ML estimates for known or invented materials:

* cupric hexafluorosilicate [#148]: ML-r²SCAN effective hole mass 17.7 m₀
* CsMgScCl6 [P-31c]: ML-r2SCAN+rVV10 effective hole mass 8.2 m₀
* Hg2TeI2 [#19]: ML-r2SCAN+rVV10 effective hole mass 1.33 m₀
* Na2WO2F4 [#60]: ML-r²SCAN effective hole mass 13.3 m₀
* Ac2FeAlO6 [P4/mbm]: ML-r2SCAN+U effective hole mass 1.61 m₀
* NdB2O4 [#122]: ML-r²SCAN effective hole mass 4.8 m₀
* K2NO3F [#62]: ML-r²SCAN effective hole mass 8.9 m₀
* K2SF7 [#15]: ML-r²SCAN effective hole mass 25.5 m₀
* Ba3NaEr2Mn2AlO14 [R3m]: ML-r2SCAN+U effective hole mass 4.4 m₀
* Ga5Al7O17 [Cm]: ML-r²SCAN effective hole mass 3.6 m₀
* Na2In2SnS6 [P-31m]: ML-r²SCAN effective hole mass 1.40 m₀
* RbAgMgSe2 [Cmme]: ML-r²SCAN effective hole mass 0.81 m₀
* Ge10As3H20NO4 [#15]: ML-r2SCAN+rVV10 effective hole mass 3.15 m₀
* SrMg6P5Br3O18 [P21]: ML-r²SCAN effective hole mass 12.0 m₀
* YBi3Te6 [#166]: ML-r2SCAN+rVV10 effective hole mass 0.57 m₀
* Li2ZnSnO4 [C2]: ML-r²SCAN effective hole mass 2.27 m₀